Estimates, from a fitted model

# ML-estimated fundamental gap [eV]; ML-estimated formation enthalpy [eV/atom]; ML-estimated average volume per atom [Å³]
orthorhombic TaGdCuSe3 (Cmcm): 0.77, -1.2, 21.0
HgY2O4: 3.53, -3.0, 14.94
LiBr0.96Ta0.04: 5.25, -1.7, 20.9
Cs3InBi2: 0.36, -0.51, 47.5
TmFeS3: 0.77, -1.4, 19.20
tetragonal K2Li2NbS4 (P42/mcm): 2.94, -1.4, 24.8
Li3MgTe11Sb3Hg4: 0.64, -0.42, 30.3
Sr1.88Ba0.12TiO4: 3.51, -3.4, 13.74